# Properties predicted by machine learning

Li2CaSiO4 [I-42m]
functional: ML-r²SCAN+rVV10 shifted to the HSE06 gap
birefringence at long wavelengths: 0.0105